Source of all values: a machine-learned model estimating the named method's output, not calculations or measurements. Some random noise has been added.

For reference, the ML-DFT-HSE06 interstitial detachment energy (cost of moving the added interstitial far from the cluster, all species neutral) for interstitial Na attached to a vacancy with one C on neighbouring lattice sites in diamond-cubic germanium (Fd-3m, No. 227) is 2.55 eV.
We report the ML-DFT-r2SCAN relaxed separation energy per unit area for Rh (001) on B-terminated NbB2 (0001) with 1.0e15 H atoms per square centimetre trapped beneath the film (remark: not checked against measurements) as about 2.93 J/m².
Turning to an overlayer of Sr (111) on V2C (111) with 9.0 atoms/nm² of Cl at the buried interface (remark: this method has passed no lab check, and failed one on pairs that react), the ML-r2SCAN+rVV10 film-substrate work of separation (including relaxation, with the impurity remaining on the surface where it is more stable) amounts to 1.0 J/m².
ML-DFT-HSE06 puts the binding energy (neutral pair from neutral constituents, isolated defects minus complex) for a Mo–Y defect pair (Mo_{Ga}–Y_{Ga}) in zinc-blende gallium monophosphide at 0.56 eV.
Modelling Sb replacing O next to Si replacing O (SbO–SiO) in ceria (CeO₂) with ML-DFT-HSE06, one finds that the Eb (energy released on pairing) for neutral defects is about -0.7 eV.
For Hf in an interstitial position next to Al at the Sn position in rutile SnO2, ML-DFT-HSE06 gives the pairing energy for neutral defects (energy released on pairing) as 4.7 eV.
For a system consisting of V3Pd on Si (110) with Fe at an interstitial site at the interface (remark: an idealized interface), the ML-DFT-r2SCAN interface segregation energy is -2.22 eV.
The ML-DFT-r2SCAN number for the dopant segregation energy of Te at a site normally held by Ge located at the Ge (110)/TiSi2 (C54) boundary (remark: an idealized interface) is -2.6 eV.
Within the ML-DFT-HSE06 approximation, the pair binding energy (energy released on pairing) for neutral pair from neutral constituents for Au on Ca's site next to Mg on Ca's site in CaF2 (Fm-3m) takes the value about 0.32 eV.
The ML-DFT-HSE06 data give the binding energy (energy released when two neutral defects form a neutral pair) for a defect pair in monolayer MoS2 with an extra H atom on the monolayer next to an added H atom on top of the layer as 2.6 eV.
